Neural-network predictions for materials that may not exist (not simulated directly).

When Ag16 Hf7 Se3 Te21 Ti1 (space group C2/m, monoclinic) is calculated with ML-GW (G0W0@HSE06), the predicted bandgap energy is 1.10 eV.
We ran ML-HSE on Br2 Dy12 H26 N2 O2 (space group P-1, triclinic) (remark: 4f levels left out) and found that its predicted bandgap energy is 0.21 eV.
When Hf1 In2 O12 Sr2 Ta2 (space group Pc, monoclinic) is calculated with ML-G0W0 with spin-orbit coupling, the predicted bandgap energy is 5.64 eV.
When Mg4TeSe3 (space group R3m) is calculated with ML-HSE, the predicted bandgap energy is 2.33 eV.
We ran ML-DD-RSH-CAM with spin-orbit coupling on As1 Co1 O3 (space group Pc, monoclinic) and found that its predicted bandgap energy is 5.55 eV.
We ran ML-HSE on Ca7 H48 Mn1 Tc8 Th8 (space group F-43m, cubic) and found that its predicted bandgap energy is 0.67 eV.
We ran ML-HSE on Co1 Cr1 Mn1 S6 (space group Cm, monoclinic) and found that its predicted bandgap energy is 0.00 eV.
We ran ML-HSE on Br2 S1 Sr2 (space group P-3m1, trigonal) and found that its predicted bandgap energy is 4.60 eV.
We ran ML-HSE06+D3 on B17 N18 Ta1 (space group Cm, monoclinic) and found that its predicted bandgap energy is 1.62 eV.
We ran ML-HSE on Ti2Cu4Ag3Se9 (space group P1) and found that its predicted bandgap energy is 0.00 eV.
We ran ML-HSE on Bi5 Cl8 Na1 (space group I-4, tetragonal) and found that its predicted bandgap energy is 1.00 eV.
When Hg6 Se7 Sn1 Te7 Zn7 (space group R3, rhombohedral) is calculated with ML-GW (G0W0@r2SCAN), the predicted bandgap energy is 0.84 eV.
We ran ML-HSE on Bi2 Hg3 O6 (space group R-3c, rhombohedral) and found that its predicted bandgap energy is 3.23 eV.
We ran ML-HSE on Fe2 O9 Ti3 (space group C2/c, monoclinic) and found that its predicted bandgap energy is 3.20 eV.
We ran ML-HSE on C10H6N2S2 (space group C2/c, monoclinic) and found that its predicted bandgap energy is 3.38 eV.
We ran ML-HSE on MgNa2O6 (space group P42/mnm) and found that its predicted bandgap energy is 3.31 eV.
We ran ML-HSE on AuScAs2O7 (space group C2) and found that its predicted bandgap energy is 3.29 eV.
We ran ML-HSE on Cu2 P1 S4 (space group I-4, tetragonal) and found that its predicted bandgap energy is 0.00 eV.
When Cd1 Ga1 S4 Sc1 (space group P3m1, trigonal) is calculated with ML-G0W0 with spin-orbit coupling, the predicted bandgap energy is 1.93 eV.
When Ba1 Bi1 F5 (space group C2/c, monoclinic) is calculated with ML-HSE, the predicted bandgap energy is 5.96 eV.
When C1 S4 Sc8 Se3 (space group R-3m, rhombohedral) is calculated with ML-HSE, the predicted bandgap energy is 0.00 eV.
We ran ML-HSE on Y11TaCl36 (space group P1) and found that its predicted bandgap energy is 2.21 eV.
When Cd1 Li2 Si1 Te4 (space group I-42m, tetragonal) is calculated with ML-HSE06+D3, the predicted bandgap energy is 2.06 eV.
We ran ML-HSE on O2 Sr3 Te1 (space group P-3m1, trigonal) and found that its predicted bandgap energy is 2.21 eV.
We ran ML-HSE on As2 Mn1 N14 Sn16 Zn7 (space group P21/c, monoclinic) and found that its predicted bandgap energy is 0.25 eV.
We ran ML-HSE on Ce5ZrO12 (space group Pca21) and found that its predicted bandgap energy is 3.41 eV.
When Cs1 Fr1 Pa2 Te6 (space group Fm-3m, cubic) is calculated with ML-HSE, the predicted bandgap energy is 0.78 eV.
We ran ML-HSE on NaBeSb (space group P63/mmc) and found that its predicted bandgap energy is 1.44 eV.
We ran ML-HSE on Cr1 S8 Zr3 (space group R-3m, rhombohedral) and found that its predicted bandgap energy is 0.00 eV.
We ran ML-GW (G0W0@r2SCAN) on RbSrZr2NH6F22 (space group P1) and found that its predicted bandgap energy is 9.52 eV.
We ran ML-HSE on CdCu7In8P8S8 (space group P1) and found that its predicted bandgap energy is 0.00 eV.
We ran ML-HSE on Bi1 Cu1 S1 Sr1 Te2 (space group P21/m, monoclinic) and found that its predicted bandgap energy is 1.32 eV.